{"formula": "amorphous Zn72Ti28 oxynitride with 46% N", "xc": "ML-r2SCAN with HSE06's shift", "remark": "a learned potential made the glass; this method failed a lab check", "predicted Tauc gap [eV]": 2.8}
{"formula": "GaSb0.5As0.5/AlP heterojunction, coherently strained to (110)-oriented GaAs", "xc": "ML-HSE06 + spin-orbit coupling", "remark": "this method failed a lab check", "electron barrier from the first layer into the second [eV]": -0.2}
{"formula": "Mg2Ge(111) (Fm-3m)/BaAgSb(10-12) (P6_3/mmc) interface", "xc": "ML-r2SCAN+rVV10 with HSE06 band edges", "valence offset (film less substrate) [eV]": -0.3}
{"formula": "Ba5O10Ta2(100) surface", "sg": "C2", "xc": "ML-DFT (r2SCAN)", "ionization potential [eV]": 3.3}
{"formula": "MgGeAs2(100) (I-42d)/WSe2(0001) (P6_3/mmc) interface", "xc": "ML-r2SCAN+rVV10 with HSE06 band edges", "valence offset (film less substrate) [eV]": 0.3}
{"formula": "monolayer PdS2 on Bi(01-12)", "xc": "ML-r2SCAN+rVV10", "unrelaxed work of separation [J/m²]": 0.4}
{"formula": "GeSiSe4", "sg": "P2221", "xc": "ML-DFT (r2SCAN)", "electronic permittivity by r2SCAN": 6.2}
{"formula": "monolayer WSi2N4 supported on IrTe2", "xc": "ML-r2SCAN+rVV10", "unrelaxed work of separation [J/m²]": 0.3}
{"formula": "FeO6Sn2Zn", "sg": "P1", "case": "neutral vacancy on the O sublattice, O-rich", "xc": "ML-DFT (r2SCAN)", "defect formation energy [eV]": 3.7}
{"formula": "monolayer Sb2Te3 on Cu3Au(111)", "xc": "ML-r2SCAN+rVV10", "unrelaxed work of separation [J/m²]": 1.0}
{"formula": "In0.1875Al0.625Ga0.1875As/Ge0.09375Si0.90625 heterojunction, coherently strained to (110)-oriented Ge", "xc": "ML-HSE06 + spin-orbit coupling", "remark": "this method failed a lab check", "hole barrier from the first layer into the second [eV]": -0.2}
{"formula": "amorphous 58.7HfO2–19.8Y2O3–21.6CaO (mol%)", "xc": "ML-r2SCAN+rVV10", "remark": "a learned potential made the glass", "density [g/cm³]": 7.0}
{"formula": "CdF2·2H2O", "sg": "P4_2/nmc", "xc": "ML-hybrid DFT (HSE06)", "predicted band gap [eV]": 5.7}
{"formula": "Na2SSb2Se4", "sg": "P6_3", "case": "native Sb interstitial, in the growth that favours it most", "xc": "ML-r2SCAN with HSE06 band edges", "remark": "further charges may be stable", "formation energy with Fermi level in mid gap [eV]": 1.4}
{"formula": "Ni(001) coating on zinc blende-type BN(110)", "xc": "ML-r2SCAN+rVV10", "remark": "this method failed a lab check", "work of separation [J/m²]": 2.3}
{"formula": "InAs/Ga0.25Al0.75Sb heterojunction, coherently strained to (001)-oriented AlAs0.1875Sb0.8125", "xc": "ML-HSE06 + spin-orbit coupling", "remark": "this method failed a lab check", "electron barrier from the first layer into the second [eV]": 1.4}
{"formula": "Pb(001) on NaCl(110) (rock salt structure)", "xc": "ML-r2SCAN+rVV10 with HSE06 band edges", "electron barrier [eV]": 2.8}
{"formula": "CuSe2Y(100) surface", "sg": "Pnma", "case": "from the bulk band edges", "xc": "ML-r2SCAN+rVV10", "ionization potential [eV]": 5.6}
{"formula": "BCs3O8P2", "sg": "C2/c", "xc": "ML-DFT (r2SCAN)", "shear modulus [GPa]": 17}
{"formula": "Cmcm AgCuS(001) on P-3m1 Mg3Sb2(10-11)", "xc": "ML-r2SCAN+rVV10", "remark": "this method failed a lab check", "work of separation [J/m²]": 1.0}
{"formula": "GePt9Y2", "sg": "P4/mmm", "case": "pair of Pt_Y and Y_Pt antisite defects, charge: 0", "xc": "ML-DFT (r2SCAN)", "energy to exchange two nearby atoms [eV]": 2.0}
{"formula": "CdSi7As2", "sg": "I-4m2", "xc": "ML-r2SCAN+rVV10", "predicted band gap [eV]": 0.0}
{"formula": "Ag45Al2Ca6Ga3Sc4", "sg": "Cmmm", "xc": "ML-DFT (r2SCAN)", "shear modulus [GPa]": 27}
{"formula": "SnB3O6", "sg": "P21/c", "case": "Cu on B's site", "xc": "ML-hybrid DFT (HSE06)", "remark": "further charges may be stable", "transition level above valence band (0/-1) [eV]": 1.4}
{"formula": "Ba7O20RuSn11Zn", "sg": "P1", "xc": "ML-DFT (r2SCAN)", "electronic permittivity by r2SCAN": 5.5}
{"formula": "amorphous Ge20Sb27S42Se11", "xc": "ML-hybrid DFT (HSE06)", "remark": "a learned potential made the glass", "predicted gap without tail states [eV]": 2.0}
{"formula": "AlCHfV(0001) surface", "sg": "P-3m1", "xc": "ML-DFT (r2SCAN)", "adsorption energy of O by r2SCAN [eV]": -3.4}
{"formula": "Mg0.0625Cd0.125Zn0.8125O/Zn0.625Mg0.375O heterojunction, coherently strained to (0001)-oriented Cd0.25Zn0.75O", "xc": "ML-HSE06 + spin-orbit coupling", "remark": "this method failed a lab check", "electron barrier from the first layer into the second [eV]": 0.7}
{"formula": "Y2SiSe", "sg": "Cmcm", "case": "neutral Y vacancy, Y-rich", "xc": "ML-DFT (r2SCAN)", "defect formation energy [eV]": 2.2}
{"formula": "ZrPd3/AlGaN2(10-10)", "xc": "ML-r2SCAN with HSE06 band edges", "remark": "this method failed a lab check", "electron barrier [eV]": 1.8}
{"formula": "amorphous 26.3Ga2O3–24.1In2O3–40.6SnO2–9SiO2 (mol%)", "xc": "ML-r2SCAN+rVV10", "remark": "a learned potential made the glass", "formation energy [eV/atom]": -1.9}
{"formula": "Co2Sn5Y4", "sg": "C2/m", "xc": "ML-DFT (r2SCAN)", "bulk modulus [GPa]": 72}